Surrogate-model predictions

1. Ta(110) on LaInO3(010) (orthorhombic perovskite structure): estimated r2SCAN+rVV10 (remark: this method failed a lab check: a work of adhesion's change between two substrates) work of separation 3.58 J/m²
2. Pt<sub>2</sub>Ge (11-21) [P-62m]/Nb<sub>5</sub>Si<sub>3</sub> (101) [I4/mcm] stack: estimated r2SCAN+rVV10 work of separation 4.1 J/m²
3. Ti<sub>3</sub>AlC<sub>2</sub> (0001) [P6<sub>3</sub>/mmc]/YSF (0001) [P6<sub>3</sub>/mmc] stack: estimated r2SCAN+rVV10 (remark: this method failed a lab check: work of separation) work of separation 1.52 J/m²
4. Pm-3m RuAl(100) on Fm-3m TbTe(100): estimated r2SCAN+rVV10 work of separation 3.21 J/m²
5. I4/mmm Cs2HgO2(001) on F-43m CuI(110): estimated r2SCAN+rVV10 work of separation 0.22 J/m²
6. AlP (100) [F-43m]/Sb<sub>2</sub>S<sub>3</sub> (101) [Pnma] stack: estimated r2SCAN+rVV10 work of separation 0.87 J/m²
7. TiN (100) [Fm-3m]/Ca<sub>2</sub>AsI (10-14) [R-3m] stack: estimated r2SCAN+rVV10 (remark: this method failed a lab check: work of separation) work of separation 0.65 J/m²
8. Ag (111) [Fm-3m]/PtSi (101) [Pnma] stack: estimated r2SCAN+rVV10 work of separation 2.2 J/m²
9. R-3m SrSn2As2(0001) on P-6m2 WN(0001): estimated r2SCAN+rVV10 work of separation 1.83 J/m²
10. Cu (111) bonded to SrO (001): estimated r2SCAN+rVV10 (remark: this method failed a lab check: a work of adhesion's change between two substrates) work of separation 0.9 J/m²
11. Ir<sub>3</sub>Ge<sub>7</sub> (110) [Im-3m]/CuAl (11-2) [C2/m] stack: estimated r2SCAN+rVV10 work of separation 2.54 J/m²
12. SrHg (110) [Pm-3m]/Sr<sub>3</sub>SnO (100) [Pm-3m] stack: estimated r2SCAN+rVV10 work of separation 1.15 J/m²
13. Hf (0001) bonded to Ni<sub>2</sub>B (112): estimated r2SCAN+rVV10 (remark: this method has passed no lab check, and failed one on pairs that react) work of separation 5.01 J/m²
14. Pca21 ZrO2(210) on Fm-3m K2S(110): estimated r2SCAN+rVV10 work of separation 1.12 J/m²
15. Ni<sub>2</sub>Si (100) [Pnma]/K<sub>2</sub>S<sub>3</sub> (010) [Cmc2<sub>1</sub>] stack: estimated r2SCAN+rVV10 (remark: this method failed a lab check: work of separation) work of separation 1.91 J/m²
16. Ac (111) [Fm-3m]/Gd<sub>3</sub>BiO<sub>3</sub> (20-1) [C2/m] stack: estimated r2SCAN+rVV10 (remark: this method failed a lab check: work of separation) work of separation 2.11 J/m²
17. Fm-3m NbC(100) on Pm-3m LuMg(110): estimated r2SCAN+rVV10 work of separation 2.71 J/m²
18. Y<sub>2</sub>C (0001) [R-3m]/Mo<sub>2</sub>N (001) [I4<sub>1</sub>/amd] stack: estimated r2SCAN+rVV10 work of separation 2.82 J/m²
19. P63/mmc RhTe(10-10) on Pnma LaCrO3(100): estimated r2SCAN+rVV10 (remark: this method failed a lab check: work of separation) work of separation 0.57 J/m²
20. Ti<sub>3</sub>AlC (111) [Pm-3m]/Na<sub>3</sub>As (10-10) [P6<sub>3</sub>/mmc] stack: estimated r2SCAN+rVV10 (remark: this method failed a lab check: work of separation) work of separation 1.27 J/m²
21. InVO<sub>4</sub> (011) [Cmcm]/MgGeN<sub>2</sub> (010) [Pna2<sub>1</sub>] stack: estimated r2SCAN+rVV10 work of separation 1.51 J/m²
22. YH<sub>2</sub> (111) [Fm-3m]/Si<sub>3</sub>N<sub>4</sub> (0001) [P6<sub>3</sub>/m] stack: estimated r2SCAN+rVV10 (remark: this method failed a lab check: work of separation) work of separation 2.77 J/m²
23. I-42d CdSnAs2(110) on Pm-3m CsAu(110): estimated r2SCAN+rVV10 work of separation 0.73 J/m²
24. P63/mmc Re(10-10) on P-3m1 BaMg2Sb2(10-11): estimated r2SCAN+rVV10 (remark: this method failed a lab check: work of separation) work of separation 1.7 J/m²